Q: What does ML-DFT-r2SCAN give for BeMoO4 (space group Pm-3n, #223)?
A: The electronic contribution to the dielectric constant from r2SCAN is 2.38.

Q: What does ML-DFT-r2SCAN give for Pb16Zr15MoO48 (space group P1)?
A: The electronic contribution to the dielectric constant from r2SCAN is 5.78.

Task: estimate the ML-DFT-HSE06 result for ZnHf2O5 (space group Pca2_1, #29).
Answer: ε_inf 3.97

Q: What does ML-r2SCAN and r2SCAN+rVV10 give for K2GeP2 (space group Ibam, #72)?
A: The ε_inf is 5.37.

Q: What does ML-DFT-HSE06 give for CuAl5S8 (space group F-43m)?
A: The ε_inf is 5.78.

Q: What does ML-HSE06, on the structure from r2SCAN give for Rb7K2Pt2C4I5 (space group P-3)?
A: The electronic contribution to the relative permittivity at the HSE06 level is 3.57.

Q: What does ML-r2SCAN and r2SCAN+rVV10 give for Cs4VSe4 (space group I4_1/acd, #142)?
A: The ε_inf is 4.19.

Q: What does ML-DFT-r2SCAN give for Mg4ZnO5 (space group Cmmm, #65)?
A: The ε_inf is 3.28.

Q: What does ML-HSE06, on the structure from r2SCAN+rVV10 give for GeS2 (space group Fd-3m, #227)?
A: The electronic contribution to the relative permittivity at the HSE06 level is 7.23.

Task: estimate the ML-DFT-r2SCAN result for Pb3SeS2 (space group I4_1/acd, #142).
Answer: electronic contribution to the dielectric constant from r2SCAN 14.8

Q: What does ML-DFT-HSE06 give for LaY3Al6SiO17 (space group R32)?
A: The ε_inf is 3.51.

Q: What does ML-DFT-r2SCAN give for CaYAlGeO6 (space group Pc)?
A: The electronic contribution to the dielectric constant from r2SCAN is 3.85.

Q: What does ML-DFT-r2SCAN give for La4Cr6O15 (space group C2/c, #15)?
A: The ε_inf is 5.67.

Q: What does ML-DFT-r2SCAN give for Sr4P2O (space group I4/mmm)?
A: The electronic contribution to the dielectric constant from r2SCAN is 6.33.

Task: estimate the ML-r2SCAN+U result for CaCu6HgW8O32 (space group P-1).
Answer: ε_inf 4.73

Q: What does ML-r2SCAN0 give for Na12ZnCu6S10 (space group Pnma, #62)?
A: The ε_inf is 3.67.

Q: What does ML-DFT-HSE06 give for Sr6GeS8 (space group Fm-3m, #225)?
A: The ε_inf is 4.45.

Q: What does ML-r2SCAN and r2SCAN+rVV10 give for Mg2CdZnS4 (space group I-42m, #121)?
A: The ε_inf is 4.53.

Task: estimate the ML-r2SCAN and HSE06 result for chalcopyrite CuFeS2.
Answer: ε_inf 10.4

Task: estimate the ML-PBEsol+U result for Cu2PO4 (space group P-1).
Answer: ε_inf 4.99

Task: estimate the ML-DFT-r2SCAN result for LiTl3Pu2S6 (space group C2/m).
Answer: ε_inf 8.7

Q: What does ML-DFT-r2SCAN give for La2SeSF2 (space group P4mm, #99)?
A: The ε_inf is 5.51.

Q: What does ML-DFT-HSE06 give for Ta2TiV2CoO12 (space group Pna2_1, #33)?
A: The ε_inf is 5.52.

Q: What does ML-DFT-HSE06 give for Y3ErH4SeO4 (space group Pmma, #51)?
A: The ε_inf is 4.64.